Predictions of a model fitted to DFT for real and hypothetical materials (not calculations)

glassy (In$_{2}$O$_{3}$)$_{0.227}$(SiO$_{2}$)$_{0.294}$(SnO$_{2}$)$_{0.282}$(MgO)$_{0.196}$ by ML-DFT (r2SCAN) (remark: a learned potential made the glass) -> static k value 11.8
amorphous Si72Sr18Y10 oxide by ML-DFT (r2SCAN) (remark: a learned potential made the glass) -> static k value 6.85
glassy (HfO$_{2}$)$_{0.773}$(Lu$_{2}$O$_{3}$)$_{0.184}$(Al$_{2}$O$_{3}$)$_{0.043}$ by ML-DFT (r2SCAN) (remark: a learned potential made the glass) -> static k value 17.1
glassy (Nb$_{2}$O$_{5}$)$_{0.802}$(TeO$_{2}$)$_{0.198}$ by ML-DFT (r2SCAN) (remark: a learned potential made the glass) -> static k value 25.0
glassy (ZrO$_{2}$)$_{0.71}$(Bi$_{2}$O$_{3}$)$_{0.213}$(Y$_{2}$O$_{3}$)$_{0.077}$ by ML-DFT (r2SCAN) (remark: a learned potential made the glass) -> static k value 24.6
amorphous P49Si43Al8 oxide by ML-DFT (r2SCAN) (remark: a learned potential made the glass) -> static k value 4.32
glassy Hf$_{0.39}$P$_{0.39}$Al$_{0.22}$O$_{0.834}$N$_{0.834}$ by ML-DFT (r2SCAN) (remark: a learned potential made the glass) -> static k value 13.2
glassy (CaO)$_{0.696}$(TeO$_{2}$)$_{0.217}$(Al$_{2}$O$_{3}$)$_{0.087}$ by ML-DFT (r2SCAN) (remark: a learned potential made the glass) -> static k value 13.2
glassy Al$_{0.8}$Si$_{0.2}$O$_{1.483}$N$_{0.078}$ by ML-DFT (r2SCAN) (remark: a learned potential made the glass) -> static k value 7.8
glassy (In$_{2}$O$_{3}$)$_{0.291}$(SnO$_{2}$)$_{0.503}$(SiO$_{2}$)$_{0.172}$(Ta$_{2}$O$_{5}$)$_{0.033}$ by ML-DFT (r2SCAN) (remark: a learned potential made the glass) -> static k value 14.2
glassy (ZrO$_{2}$)$_{0.597}$(SiO$_{2}$)$_{0.356}$(Ta$_{2}$O$_{5}$)$_{0.047}$ by ML-DFT (r2SCAN) (remark: a learned potential made the glass) -> static k value 14.0
amorphous Y58Nb26La16 oxide by ML-DFT (r2SCAN) (remark: a learned potential made the glass) -> static k value 21.5
glassy (Al$_{2}$O$_{3}$)$_{0.514}$(P$_{2}$O$_{5}$)$_{0.321}$(SrO)$_{0.165}$ by ML-DFT (r2SCAN) (remark: a learned potential made the glass) -> static k value 6.30
amorphous Si53La24Mg12Ti11 oxide by ML-DFT (r2SCAN) (remark: a learned potential made the glass) -> static k value 10.8
amorphous Si58B21Zr16Ge5 oxide by ML-DFT (r2SCAN) (remark: a learned potential made the glass) -> static k value 5.27
amorphous Al32Hf31W21Sr16 oxide by ML-DFT (r2SCAN) (remark: a learned potential made the glass) -> static k value 12.1
glassy Ag$_{12}$Ge$_{22}$Sb$_{20}$Se$_{46}$ by ML-DFT (r2SCAN) (remark: a learned potential made the glass) -> static k value 23.6
amorphous Nb50Mo27Ba23 oxide by ML-DFT (r2SCAN) (remark: a learned potential made the glass) -> static k value 16.1
glassy Sb$_{36}$Te$_{15}$Se$_{49}$ by ML-DFT (r2SCAN) (remark: a learned potential made the glass) -> static k value 33.4
glassy Si$_{32}$N$_{68}$ (at.%, 2.539 g/cc) by ML-DFT (r2SCAN) (remark: a learned potential made the glass) -> static k value 7.7
glassy Ge$_{29}$Te$_{5}$Se$_{66}$ by ML-DFT (r2SCAN) (remark: a learned potential made the glass) -> static k value 8.4
amorphous Fe79Al21 oxynitride with 42% N by ML-DFT (r2SCAN) (remark: a learned potential made the glass) -> static k value 15.3
amorphous Al55Si35P10 oxide by ML-DFT (r2SCAN) (remark: a learned potential made the glass) -> static k value 5.72
glassy (SiO$_{2}$)$_{0.623}$(Al$_{2}$O$_{3}$)$_{0.299}$(MgO)$_{0.078}$ by ML-DFT (r2SCAN) (remark: a learned potential made the glass) -> static k value 5.90
glassy (SiO$_{2}$)$_{0.565}$(B$_{2}$O$_{3}$)$_{0.176}$(TiO$_{2}$)$_{0.259}$ by ML-DFT (r2SCAN) (remark: a learned potential made the glass) -> static k value 5.41
amorphous Te69W31 oxide by ML-DFT (r2SCAN) (remark: a learned potential made the glass) -> static k value 24.0
amorphous Zr67In33 oxynitride with 21% N by ML-DFT (r2SCAN) (remark: a learned potential made the glass) -> static k value 24.1
glassy S$_{64}$H$_{36}$ (1.882 g/cc) by ML-DFT (r2SCAN) (remark: a learned potential made the glass) -> static k value 5.65
glassy Si$_{62}$N$_{28}$H$_{10}$ (at.%, 2.348 g/cc) by ML-DFT (r2SCAN) (remark: a learned potential made the glass) -> static k value 12.1
glassy Hf$_{19}$As$_{57}$Se$_{24}$ by ML-DFT (r2SCAN) (remark: a learned potential made the glass) -> static k value 17.7
glassy Zr$_{0.83}$Si$_{0.17}$O$_{1.66}$N$_{0.226}$ by ML-DFT (r2SCAN) (remark: a learned potential made the glass) -> static k value 21.1
glassy (B$_{2}$O$_{3}$)$_{0.57}$(P$_{2}$O$_{5}$)$_{0.23}$(Al$_{2}$O$_{3}$)$_{0.2}$ by ML-DFT (r2SCAN) (remark: a learned potential made the glass) -> static k value 4.07